Rough figures, taken from calculations and perturbed at random

| formula | symmetry | case | theory | remark | transition level above valence band (-3/-4) [eV] |
|---|---|---|---|---|---|
| InGaZnO4 | P2/m | Li on Zn's site next to a vacancy of Ga, an ordered alloy | approximate HSE06 | Li_Zn–v_Ga(-3) can rearrange into a lower defect; Li_Zn–v_Ga(-4) can rearrange into a lower defect; Li_Zn–v_Ga(-4) may not be converged; Li_Zn–v_Ga can rearrange into a lower defect | 2.11 |